Surrogate-model predictions for real and hypothetical materials

La₃Si₂O₈Cl (C2/c, no. 15), chlorine vacancy diffusion, ion charge: -1, path: the easiest
functional: ML-r2SCAN on a learned potential's paths
activation energy for migration: 0.87 eV

copper aluminum oxide (CuAlO₂) (R-3m, no. 166), interstitial copper diffusion, ion charge: 1, path: the easiest
functional: ML-r2SCAN on a learned potential's paths
activation energy for migration: 0.17 eV

Ba₃V₂O₇ (I4/mmm, no. 139), interstitial barium diffusion, ion charge: 2, path: the easiest
functional: ML-r2SCAN+U on a learned potential's paths
activation energy for migration: 1.24 eV

indium niobate (InNbO₄) (C2/m, no. 12), oxygen vacancy diffusion, ion charge: -2, path: the easiest
functional: ML-HSE06 on a learned potential's paths
activation energy for migration: 0.66 eV

Rh₁₆S₇ (I-43m, no. 217), interstitial sulfur diffusion, path: the easiest
functional: ML-r2SCAN on a learned potential's paths
activation energy for migration: 0.92 eV

Ni21S2B6 (Fm-3m), Ni migration by the vacancy mechanism, path: the easiest
functional: ML-r2SCAN on a learned potential's paths
activation energy for migration: 1.19 eV

La2GeSi2 (C2/m), Ge migration by the vacancy mechanism, path: the easiest
functional: ML-r2SCAN on a learned potential's paths
activation energy for migration: 0.96 eV

Sc2Mn2O7 (Fd-3m), O migration by the vacancy mechanism, charge: -2, path: the easiest
functional: ML-HSE06 on a learned potential's paths
activation energy for migration: 0.75 eV

MgBe₇S₈ (F-43m, no. 216), interstitial sulfur diffusion, path: the easiest
functional: ML-HSE06 on a learned potential's paths
activation energy for migration: 0.40 eV

magnesium metagermanate (MgGeO₃) (R-3, no. 148), magnesium vacancy diffusion, ion charge: 2, path: the easiest
functional: ML-HSE06 on a learned potential's paths
activation energy for migration: 1.15 eV

SrMnGaBi₃O₈ (Pna2₁, no. 33), bismuth vacancy diffusion, ion charge: 3, path: the easiest
functional: ML-HSE06 on a learned potential's paths
activation energy for migration: 1.54 eV

silver thiophosphate (Ag₃PS₄) (Pmn2₁, no. 31), silver vacancy diffusion, ion charge: 1, path: the easiest
functional: ML-r2SCAN on a learned potential's paths
activation energy for migration: 0.28 eV

Ga₈As₇P (F-43m, no. 216), gallium vacancy diffusion, ion charge: 3, path: the easiest
functional: ML-r2SCAN+rVV10 on a learned potential's paths
activation energy for migration: 2.07 eV

Gd₂Nb₃V₃O₁₈ (I-4m2, no. 119), interstitial gadolinium diffusion, ion charge: 3, path: the easiest
functional: ML-r2SCAN on a learned potential's paths
activation energy for migration: 1.53 eV

TlYO₃ (Ibca, no. 73), oxygen vacancy diffusion, ion charge: -2, path: the easiest
functional: ML-HSE06 on a learned potential's paths
activation energy for migration: 0.73 eV

EuNb₂O₆ (Pbam, no. 55), europium vacancy diffusion, ion charge: 2, path: the easiest
functional: ML-r2SCAN on a learned potential's paths
activation energy for migration: 2.68 eV